Surrogate-model predictions.

ML-r2SCAN gives O2Sc2Se(0001) surface (space group P6_3/mmc, hexagonal) (from the bulk band edges) an IP of 4.91 eV.